These calculated values have been blurred a little, so none is exact.

For a system consisting of Pu2C3-type Y2C3(100)/tetragonal BaCu2O2(001) (remark: this method failed a lab check: a barrier's change between two metals on one substrate), the approximate r2SCAN+rVV10 with HSE06 band edges barrier height Φ_Bn is -0.03 eV.
Based on approximate r2SCAN with HSE06 band edges, the barrier height Φ_Bn for NbCo2Ga on an AlGaSb2(110) substrate (remark: this method failed its lab check) is estimated at -0.14 eV.
The approximate r2SCAN+rVV10 with HSE06 band edges result for the barrier height Φ_Bn of AgMg(110) on top of Si2N2O(110) is about 3.0 eV.
The approximate r2SCAN with HSE06 band edges functional places the barrier height Φ_Bn for CoSi on Si(001), with segregated Te (remark: this method failed its lab check) at 0.24 eV.
Result for TaN(10-10) [P-6m2]/C-type Dy2O3(110) (remark: this method failed a lab check: a barrier's change between two metals on one substrate; 4f levels left out), approximate r2SCAN+rVV10 with HSE06 band edges level, barrier height Φ_Bn: 2.74 eV.
System: Pt3Sn on a Si(110) substrate (remark: this method failed its lab check); functional: approximate r2SCAN with HSE06 band edges; barrier height Φ_Bn: 0.99 eV.
Our approximate r2SCAN+rVV10 with HSE06 band edges estimate of the barrier height Φ_Bn for orthorhombic PtSi(011)/tetragonal Sr3SiO5(100) (remark: this method failed a lab check: a barrier's change between two metals on one substrate) is about 2.24 eV.
Evaluating the barrier height Φ_Bn for Cu3Au(111) on top of LaAlO3(10−14) with approximate r2SCAN+rVV10 with HSE06 band edges gives about 1.85 eV.
Estimated barrier height Φ_Bn for Nb on an AlGaN2(000-1) substrate (remark: this method failed its lab check) (approximate r2SCAN with HSE06 band edges): 1.13 eV.
Result for In(001)/ML ZrS2 (remark: this method failed a lab check: a barrier's change between two contacts, against spectra), approximate r2SCAN+rVV10 with HSE06 band edges level, barrier height Φ_Bn: about 0.55 eV.
Approximate r2SCAN+rVV10 with HSE06 band edges predicts the barrier height Φ_Bn for CrB-type TaB(010)/orthorhombic ZrGeTe4(010) (remark: this method failed a lab check: a barrier's change between two metals on one substrate) to be about 0.3 eV.
If you need the barrier height Φ_Bn for MoP on an AlGaN2(000-1) substrate (remark: this method failed its lab check), approximate r2SCAN with HSE06 band edges gives -0.97 eV.
With the approximate r2SCAN+rVV10 with HSE06 band edges functional, the barrier height Φ_Bn for monolayer antimonene on NbC(100) (remark: this method failed a lab check: a barrier's change between two contacts, against spectra) works out to 0.42 eV.
The entry for C40 TaGe2(10-10)/SiO2(100) [P4_12_12] (remark: this method failed a lab check: a barrier's change between two metals on one substrate) records the approximate r2SCAN+rVV10 with HSE06 band edges barrier height Φ_Bn as 3.62 eV.
Based on approximate r2SCAN with hybrid band edges, the conduction band offset (insulator relative to the semiconductor) for a film of a-HfMgO3 on Ge7Sn (remark: a learned potential made the glass; this method failed its lab check) is estimated at about 3.59 eV.
